# Estimates from a network trained on simulations for known or invented materials (not simulated directly)

Crystal, Space group, Method, CIE 1976 lightness
Ca6Sc4Zn23Ni3, Cmm2, ML-r2SCAN meta-GGA, 82.5